amorphous Hf55Al23Sr22 oxide
functional: ML-r2SCAN with HSE06's shift
remark: a learned potential made the glass; this method failed a lab check
estimated Tauc gap: 5.62 eV

amorphous 51.1HfO2·31.5GeO2·8.7Nb2O5·8.7SiO2
functional: ML-r2SCAN with HSE06's shift
remark: a learned potential made the glass; this method failed a lab check
estimated Tauc gap: 4.62 eV

a-La0.47Al0.38Zr0.15O1.225N0.233
functional: ML-r2SCAN with HSE06's shift
remark: a learned potential made the glass; this method failed a lab check
estimated Tauc gap: 4.01 eV

amorphous Nb60Se24Te16 oxide
functional: ML-r2SCAN with HSE06's shift
remark: a learned potential made the glass; this method failed a lab check
estimated Tauc gap: 3.89 eV

amorphous 56.9SiO2·26.4ZrO2·15.2MgO·1.5P2O5
functional: ML-r2SCAN with HSE06's shift
remark: a learned potential made the glass; this method failed a lab check
estimated Tauc gap: 5.81 eV

amorphous 69.6CaO·21.7ZnO·8.7B2O3
functional: ML-r2SCAN with HSE06's shift
remark: a learned potential made the glass; this method failed a lab check
estimated Tauc gap: 4.11 eV

a-Zr26Ge41Sb33
functional: ML-r2SCAN with HSE06's shift
remark: a learned potential made the glass; this method failed a lab check
estimated Tauc gap: 1.34 eV

a-Ge23Si16Sb41Te20
functional: ML-r2SCAN with HSE06's shift
remark: a learned potential made the glass; this method failed a lab check
estimated Tauc gap: 0.32 eV

amorphous 73.2SiO2·9.3B2O3·17.5ZrO2
functional: ML-r2SCAN with HSE06's shift
remark: a learned potential made the glass; this method failed a lab check
estimated Tauc gap: 6.10 eV

a-(MgO)0.901(Sc2O3)0.099
functional: ML-r2SCAN with HSE06's shift
remark: a learned potential made the glass; this method failed a lab check
estimated Tauc gap: 4.77 eV

amorphous Na48Se52
functional: ML-r2SCAN with HSE06's shift
remark: a learned potential made the glass; this method failed a lab check
estimated Tauc gap: 2.01 eV

a-(TiO2)0.895(La2O3)0.105
functional: ML-r2SCAN with HSE06's shift
remark: a learned potential made the glass; this method failed a lab check
estimated Tauc gap: 4.15 eV

amorphous Si56Zr44 oxynitride with 32% N
functional: ML-r2SCAN with HSE06's shift
remark: a learned potential made the glass; this method failed a lab check
estimated Tauc gap: 3.88 eV

amorphous 58.4ZrO2·29.2HfO2·12.4La2O3
functional: ML-r2SCAN with HSE06's shift
remark: a learned potential made the glass; this method failed a lab check
estimated Tauc gap: 5.23 eV

a-As22Sb23Se55
functional: ML-r2SCAN with HSE06's shift
remark: a learned potential made the glass; this method failed a lab check
estimated Tauc gap: 1.36 eV

amorphous Si70Se23Sc7 oxide
functional: ML-r2SCAN with HSE06's shift
remark: a learned potential made the glass; this method failed a lab check
estimated Tauc gap: 5.40 eV

a-Bi42As58
functional: ML-r2SCAN with HSE06's shift
remark: a learned potential made the glass; this method failed a lab check
estimated Tauc gap: 0.78 eV

amorphous P72Ni28 oxide
functional: ML-r2SCAN with HSE06's shift
remark: a learned potential made the glass; this method failed a lab check
estimated Tauc gap: 5.66 eV

amorphous Si32B29Al30Ge9 oxide
functional: ML-r2SCAN with HSE06's shift
remark: a learned potential made the glass; this method failed a lab check
estimated Tauc gap: 5.90 eV

amorphous Ta66Si31B3 oxide
functional: ML-r2SCAN with HSE06's shift
remark: a learned potential made the glass; this method failed a lab check
estimated Tauc gap: 4.91 eV

amorphous Hf50Al32Zr18 oxide
functional: ML-r2SCAN with HSE06's shift
remark: a learned potential made the glass; this method failed a lab check
estimated Tauc gap: 5.45 eV

amorphous As10Sb90
functional: ML-r2SCAN with HSE06's shift
remark: a learned potential made the glass; this method failed a lab check
estimated Tauc gap: 0.38 eV

a-Si0.89Hf0.11O1.381N0.413
functional: ML-r2SCAN with HSE06's shift
remark: a learned potential made the glass; this method failed a lab check
estimated Tauc gap: 4.92 eV

amorphous Te45Zr26Ta24La5 oxide
functional: ML-r2SCAN with HSE06's shift
remark: a learned potential made the glass; this method failed a lab check
estimated Tauc gap: 3.97 eV